Surrogate-model predictions

Compound	Functional	Remark	Work of separation [J/m²]
Pd3Te2(110) covered by YGe(010)	ML-estimated r²SCAN+rVV10	-	2.44
HgF2(100) covered by Pd(100)	ML-estimated r²SCAN+rVV10	this method failed a lab check: work of separation	1.95
CaNb2O6(010) covered by Cs(110)	ML-estimated r²SCAN+rVV10	this method failed a lab check: work of separation	0.92
Th3P4(110) covered by InP(110)	ML-estimated r²SCAN+rVV10	-	1.3
P4/mmm TiAl(110) on P213 OsSi(110)	ML-estimated r²SCAN+rVV10	this method failed a lab check: work of separation	3.73
tetragonal BaTiO3(100) covered by YMg(110)	ML-estimated r²SCAN+rVV10	this method failed a lab check: work of separation	2.37
Sr2NBr(10-14) covered by YH2(111)	ML-estimated r²SCAN+rVV10	this method failed a lab check: work of separation	0.5
AgLaOS(102) covered by In4Se3(010)	ML-estimated r²SCAN+rVV10	-	0.54
CuPN2(101) covered by tetragonal YSi2(001)	ML-estimated r²SCAN+rVV10	this method failed a lab check: work of separation	2.48
Ag(111) covered by Ti2C(111)	ML-estimated r²SCAN+rVV10	-	3.29
PdGe(011) covered by monoclinic MoO2(10-1)	ML-estimated r²SCAN+rVV10	-	0.96
Sc3InN(110) covered by Pd2Ge(10-10)	ML-estimated r²SCAN+rVV10	-	2.97
Fm-3m YH2(110) on P6/mmm TiB2(10-11)	ML-estimated r²SCAN+rVV10	-	1.89
YPO4(110) covered by CaSnF6(11-20)	ML-estimated r²SCAN+rVV10	-	1.06
Pd3Te2(010) covered by ScPt3(100)	ML-estimated r²SCAN+rVV10	-	2.95
Tm(10-10) covered by V3B2(100)	ML-estimated r²SCAN+rVV10	-	3.61
P-6m2 ZrTe(11-20) on I4/mmm Ca4Bi2O(001)	ML-estimated r²SCAN+rVV10	this method failed a lab check: work of separation	0.57
Li2Te(110) covered by YbIn(110)	ML-estimated r²SCAN+rVV10	this method failed a lab check: work of separation	0.81
Im-3m Li(100) on R-3m NaInS2(10-14)	ML-estimated r²SCAN+rVV10	this method failed a lab check: work of separation	1.36
MoSi2(001) covered by Cr3Si(111)	ML-estimated r²SCAN+rVV10	-	4.69
rhombohedral MoS2(0001) covered by RuGa2(001)	ML-estimated r²SCAN+rVV10	-	0.74
RuAs2(010) covered by Cu3Au(111)	ML-estimated r²SCAN+rVV10	this method failed a lab check: work of separation	2
P6/mmm NdGa2(10-11) on P63/mmc Re(10-11)	ML-estimated r²SCAN+rVV10	-	3.68
ZrRh3(111) covered by ThNi2(10-10)	ML-estimated r²SCAN+rVV10	-	4.01